Estimates for ideal, clean interfaces

rutile-type RuO$_2$(110) covered by cubic FeRh(110) by ML-r2SCAN+rVV10 -> separation work 3.81 J m⁻²
R-3m KPrO2(10-14) on P21/c LaTaO4(001) by ML-r2SCAN+rVV10 -> separation work 0.99 J m⁻²
Pm-3m SmRh(110) on P-3m1 Hf2N2S(01-11) by ML-r2SCAN+rVV10 (remark: this method failed a lab check: work of separation) -> separation work 1.92 J m⁻²
face-centered cubic Au(100) covered by α-Ga(001) by ML-r2SCAN+rVV10 -> separation work 1.97 J m⁻²